ML estimates for materials that may not exist (not calculations)

CsK4Sc2TlCl12 (space group P21/c) / ML-r2SCAN+rVV10 / electron density of states mass: 9.1 m_e
K2AgRhF6 (space group Fm-3m) / ML-r²SCAN / electron density of states mass: 2.8 m_e
AlNi2Ti2Se (space group I-42d) / ML-r²SCAN / electron density of states mass: 1.97 m_e
Pd2SiS4 (space group P4/nmm) / ML-r2SCAN+rVV10 / electron density of states mass: 1.19 m_e
Pb3Ti2Ba3S7O4 (space group P-1) / ML-r²SCAN / electron density of states mass: 3.4 m_e
Cu2Mn3CrS6O24 (space group P1) / ML-r2SCAN+U / electron density of states mass: 6.8 m_e
HfZnBa2Te5 (space group Cmc21) / ML-r2SCAN+rVV10 / electron density of states mass: 0.65 m_e
HfSe6S (space group Pnma) / ML-r²SCAN / electron density of states mass: 1.40 m_e
Ba5PdHf4O14 (space group P4/m) / ML-r2SCAN+rVV10 / electron density of states mass: 4.7 m_e
GdCeCu2O2Te2 (space group P4mm) / ML-r²SCAN / electron density of states mass: 3.4 m_e
TbInSiO5 (space group C2/c) / ML-r2SCAN+rVV10 / electron density of states mass: 0.43 m_e
FeRb2Sb2 (space group Cmcm) / ML-r2SCAN+rVV10 / electron density of states mass: 2.9 m_e
Ca2SeS (space group P4/nmm) / ML-r²SCAN / electron density of states mass: 0.84 m_e
FeMnGa2O6 (space group C2/m) / ML-r2SCAN+U / electron density of states mass: 5.1 m_e
VPbTlCl6 (space group P312) / ML-r2SCAN+U+rVV10 / electron density of states mass: 5.2 m_e
Ag3La2RbSe5 (space group P1) / ML-r2SCAN+rVV10 / electron density of states mass: 0.35 m_e
Sr2PuPdO6 (space group C2/m) / ML-r²SCAN / electron density of states mass: 3.5 m_e
Sr4GeSi (space group P212121) / ML-r²SCAN / electron density of states mass: 0.38 m_e
Al4Be6Li3CsS14 (space group C2/c) / ML-r2SCAN+rVV10 / electron density of states mass: 0.77 m_e
TaOCl2 (space group C2/m) / ML-r2SCAN+rVV10 / electron density of states mass: 2.36 m_e
RhRbO6 (space group R-3) / ML-r²SCAN / electron density of states mass: 13.8 m_e
LiNaTcF6 (space group P-31c) / ML-r²SCAN / electron density of states mass: 31 m_e
In2PaKBr7 (space group P21) / ML-r2SCAN+rVV10 / electron density of states mass: 13.7 m_e
YKCs2Br6 (space group I41/amd) / ML-r2SCAN+rVV10 / electron density of states mass: 3.5 m_e